Values estimated by a neural network for possibly hypothetical materials:

Mn5TaO12 (C2/m) / ML-r2SCAN+U+rVV10 / modulus of rigidity (G): 58 GPa
Rh6InEr (P-6m2) / ML-r2SCAN / modulus of rigidity (G): 67 GPa
La4AlNi8 (Pmm2) / ML-r2SCAN / modulus of rigidity (G): 24.4 GPa
K3RbCu2F13 (R-3) / ML-r2SCAN / modulus of rigidity (G): 11.5 GPa
Ba3Mg2Zr6InAg3 (P-1) / ML-r2SCAN / modulus of rigidity (G): 17.6 GPa
LaZn2Al5 (Immm) / ML-r2SCAN / modulus of rigidity (G): 39.2 GPa
Ti6SbPdO16 (P2/m) / ML-r2SCAN+U / modulus of rigidity (G): 100 GPa
RuRh3Ga4 (P4/mmm) / ML-r2SCAN / modulus of rigidity (G): 93 GPa
ZrNi3P2 (C2/m) / ML-r2SCAN / modulus of rigidity (G): 88 GPa
Hf7Ta2C4N5 (Fm-3m) / ML-r2SCAN / modulus of rigidity (G): 193 GPa
NaY2AgS4 (Imma) / ML-r2SCAN+D4 / modulus of rigidity (G): 31.1 GPa
Ni2Hf7O12 (I-4m2) / ML-r2SCAN+U / modulus of rigidity (G): 79 GPa